According to ML-r²SCAN+rVV10 with HSE06 band edges, SrO(100) [Fm3̄m] on GeO₂(100) [P4₂/mnm] has a valence band discontinuity ΔEv (positive if higher in the film) of 3.23 eV.
At the ML-r²SCAN+rVV10 with HSE06 band edges level, KAlF₄(001) [P4/mbm] on HfSe₃(001) [P2₁/m] shows a valence band discontinuity ΔEv (positive if higher in the film) of -2.54 eV.
According to ML-r²SCAN+rVV10 with HSE06 band edges, SrNb₂O₆(010) [P2₁/c] on MoO₃(100) [Pnma] has a valence band discontinuity ΔEv (positive if higher in the film) of 1.81 eV.
At the ML-r²SCAN+rVV10 with HSE06 band edges level, MgO(100) [Fm3̄m] on KMnF₃(100) [Pm3̄m] shows a valence band discontinuity ΔEv (positive if higher in the film) of -0.22 eV.
At the ML-r²SCAN+rVV10 with HSE06 band edges level, Si₃N₄(101̄0) [P31c] on SrCO₃(101) [Pnma] shows a valence band discontinuity ΔEv (positive if higher in the film) of 1.86 eV.
At the ML-r²SCAN+rVV10 with HSE06 band edges level, R-3m RbLaS2(0001) on P63/mmc MoTe2(0001) shows a valence band discontinuity ΔEv (positive if higher in the film) of 0.60 eV.
At the ML-r²SCAN+rVV10 with HSE06 band edges level, Pnma GeSe(001) on F-43m ZnTe(111)B shows a valence band discontinuity ΔEv (positive if higher in the film) of 0.00 eV.
At the ML-r²SCAN+rVV10 with HSE06 band edges level, P-3m1 MgCl2(0001) on I-42d AgGaS2(101) shows a valence band discontinuity ΔEv (positive if higher in the film) of -2.83 eV.
At the ML-r²SCAN+rVV10 with HSE06 band edges level, YAlO₃(001) [Pnma] on HfSe₃(001) [P2₁/m], fit 2 shows a valence band discontinuity ΔEv (positive if higher in the film) of -1.53 eV.
At the ML-r²SCAN+rVV10 with HSE06 band edges level, BaO₂(110) [I4/mmm] on TiO₂(101) [P4₂/mnm] shows a valence band discontinuity ΔEv (positive if higher in the film) of 1.21 eV.
According to ML-r²SCAN+rVV10 with HSE06 band edges, ZnAs(010) [Pbca] on Ag₂ZnSiS₄(010) [Pc] has a valence band discontinuity ΔEv (positive if higher in the film) of 1.49 eV.
At the ML-r²SCAN+rVV10 with HSE06 band edges level, CdZnTe₂(100) [P4̄m2] [zincblende (110)] on Ba₃In₂O₆(001) [I4/mmm] shows a valence band discontinuity ΔEv (positive if higher in the film) of 1.36 eV.
According to ML-r²SCAN+rVV10 with HSE06 band edges, HfS₂(0001) [P3̄m1] on PtS(101) [P4₂/mmc] has a valence band discontinuity ΔEv (positive if higher in the film) of -1.00 eV.
According to ML-r²SCAN+rVV10 with HSE06 band edges, Ho₂O₂Se(0001) [P3̄m1] on NaLuS₂(0001) [R3̄m] (remark: 4f levels left out) has a valence band discontinuity ΔEv (positive if higher in the film) of -0.46 eV.
At the ML-r²SCAN+rVV10 with HSE06 band edges level, R-3c AlF3(01-12) on I-42d CuAlS2(110) shows a valence band discontinuity ΔEv (positive if higher in the film) of -6.29 eV.
According to ML-r²SCAN+rVV10 with HSE06 band edges, CdCl₂(0001) [R3̄m] on SnF₄(001) [I4/mmm] has a valence band discontinuity ΔEv (positive if higher in the film) of 3.46 eV.
At the ML-r²SCAN+rVV10 with HSE06 band edges level, TlCl(110) [Pm3̄m] on Bi₂Al₄O₉(010) [Pbam], fit 2 shows a valence band discontinuity ΔEv (positive if higher in the film) of 1.08 eV.
At the ML-r²SCAN+rVV10 with HSE06 band edges level, R-3c IrF3(0001) on P3221 SiO2(10-10) shows a valence band discontinuity ΔEv (positive if higher in the film) of 2.34 eV.
At the ML-r²SCAN+rVV10 with HSE06 band edges level, F-43m InAs(110) on Pcca BiGaO3(100), fit 3 shows a valence band discontinuity ΔEv (positive if higher in the film) of 1.92 eV.
At the ML-r²SCAN+rVV10 with HSE06 band edges level, Al₅C₃N(0001) [P6₃/mmc] on Pr₂O₃(0001) [P3̄m1] (remark: 4f levels left out) shows a valence band discontinuity ΔEv (positive if higher in the film) of 2.01 eV.
At the ML-r²SCAN+rVV10 with HSE06 band edges level, MgTe₂O₅(010) [Pbcn] on InN(112̄0) [P6₃mc] shows a valence band discontinuity ΔEv (positive if higher in the film) of 0.21 eV.
According to ML-r²SCAN+rVV10 with HSE06 band edges, P63/mmc InGaO3(10-12) on Cmce P(010) has a valence band discontinuity ΔEv (positive if higher in the film) of -3.70 eV.
According to ML-r²SCAN+rVV10 with HSE06 band edges, P-3m1 MgCl2(0001) on P-1 In4Sn3O12(001) has a valence band discontinuity ΔEv (positive if higher in the film) of -0.98 eV.
According to ML-r²SCAN+rVV10 with HSE06 band edges, 4H SiC(10-10) on Fddd RuGa2(111) has a valence band discontinuity ΔEv (positive if higher in the film) of -1.68 eV.
At the ML-r²SCAN+rVV10 with HSE06 band edges level, F-43m ZnTe(100) on Pm-3m SrTiO3(100), fit 2 shows a valence band discontinuity ΔEv (positive if higher in the film) of 2.55 eV.
According to ML-r²SCAN+rVV10 with HSE06 band edges, GaS(0001) [P6₃/mmc] on ZnSnSb₂(101) [I4̄2d], fit 3 has a valence band discontinuity ΔEv (positive if higher in the film) of -1.63 eV.
According to ML-r²SCAN+rVV10 with HSE06 band edges, GaSb(100) [F4̄3m] on SiGe(110) [F4̄3m] has a valence band discontinuity ΔEv (positive if higher in the film) of 0.06 eV.
According to ML-r²SCAN+rVV10 with HSE06 band edges, Fm-3m Rb2Se(110) on I-42d ZnGeP2(100) has a valence band discontinuity ΔEv (positive if higher in the film) of -0.96 eV.
At the ML-r²SCAN+rVV10 with HSE06 band edges level, Fm-3m Xe(100) on Pa-3 MgSe2(100) shows a valence band discontinuity ΔEv (positive if higher in the film) of -2.40 eV.
According to ML-r²SCAN+rVV10 with HSE06 band edges, LiF(100) [Fm3̄m] on ZrO₂(111) [Fm3̄m] has a valence band discontinuity ΔEv (positive if higher in the film) of -2.51 eV.
At the ML-r²SCAN+rVV10 with HSE06 band edges level, HfSiO₄(110) [I4₁/amd] on SrZrO₃(010) [Pnma] shows a valence band discontinuity ΔEv (positive if higher in the film) of -1.04 eV.
According to ML-r²SCAN+rVV10 with HSE06 band edges, SmSF(001) [P4/nmm] on AgTcSe₄(001) [I4₁/a] (remark: 4f levels left out) has a valence band discontinuity ΔEv (positive if higher in the film) of -1.01 eV.